Q: What does ML-HSE06+SOC give for Al0.1875Ga0.8125As0.4375P0.5625/AlP on AlAs0.25P0.75(001) (remark: this method failed a lab check)?
A: The Ec(AlP) - Ec(Al0.1875Ga0.8125As0.4375P0.5625) is -0.6 eV.

Q: What does ML-r2SCAN+rVV10 give for the (001) Mn7InN2 surface (space group P4/mmm, #123)?
A: The workfunction is 4.0 eV.

Task: estimate the ML-DFT-r2SCAN result for a dilute Ag solute in Ti (space group P63/mmc).
Answer: solution energy E_sol (elemental solute reference) 0.4 eV

Q: What does ML-DFT-HSE06 give for Ca_{Nb} in Ca2Nb2O5 (space group C2/m, #12) (remark: further charges may be stable)?
A: The (0/-) charge transition level above the VBM is 0.3 eV.

Q: What does ML-DFT-r2SCAN give for Ta2Co on Ge(111)?
A: The interfacial energy is 0.7 J/m2.

Task: estimate the ML-DFT-HSE06 result for BaSnGe2S6 (space group C2/c, #15).
Answer: estimated energy gap 2.2 eV

Q: What does ML-DFT-r2SCAN give for MoMnIrSi (space group F-43m, #216)?
A: The bulk resistivity at room temperature is 47 μΩ·cm.

Q: What does ML-DFT-r2SCAN give for the AlCu–a-HfSiO4 interface (remark: a learned potential made the glass)?
A: The ideal work of separation with unrelaxed surfaces is 1.0 J/m2.

Q: What does ML-r2SCAN with HSE06 band edges give for Zr3Cu4Si2 on InAlAs2(001) (remark: this method failed a lab check)?
A: The electron injection barrier is 0.5 eV.

Q: What does ML-DFT-r2SCAN give for Zr2O3(OH)2 (space group R-3m, #166)?
A: The estimated energy gap is 4.2 eV.

Q: What does ML-DFT-r2SCAN give for amorphous Al0.5Si0.37Sc0.13O1.69 (remark: a learned potential made the glass)?
A: The formation energy is -3.1 eV atom⁻¹.

Task: estimate the ML-DFT-HSE06 result for Ti3Mg2O9 (space group C2/c, #15).
Answer: electronic dielectric constant 4.3